Learned estimates of DFT results for possibly hypothetical materials (not calculations)

Crystal	Symmetry	Method	Fermi velocity v_F (rms) [×10⁵ m/s]
trigonal Ti₃Mn₂Al	#150	ML-DFT (r2SCAN)	2.1
monoclinic Ta₂VC₂	#12	ML-DFT (r2SCAN)	4.3
monoclinic Ag₂Bi₂Zn₃	#12	ML-DFT (r2SCAN)	9
rhombohedral Hf₂GaC	#166	ML-DFT (r2SCAN)	7.0
orthorhombic VMoIr₁₄	#65	ML-DFT (r2SCAN)	5.3
tetragonal Mg₄PdIn	#123	ML-DFT (r2SCAN)	10
Zr5Co2	C2/c	ML-DFT (r2SCAN)	1.7
HfScB12	P4/mmm	ML-DFT (r2SCAN)	7.8
ScHf3Zr3	P63/m	ML-DFT (r2SCAN)	3.5
triclinic Sc₆Ti₃Ge₅Pd	#2	ML-DFT (r2SCAN)	1.9
hexagonal LaCr₆Fe₆Ru₂	#194	ML-DFT (r2SCAN)	1.7
SrTi8Se16	P-3m1	ML-r²SCAN+rVV10	2.7
monoclinic Y₆Pd₃In	#11	ML-DFT (r2SCAN)	2.1
trigonal HfTi₃Sb₂Si₂	#156	ML-DFT (r2SCAN)	3.1
trigonal Sr₃Ru₄Sn₂As₂	#164	ML-DFT (r2SCAN)	3.9
cubic Yb₅Mg₄In₅Au₆	#221	ML-DFT (r2SCAN)	3.7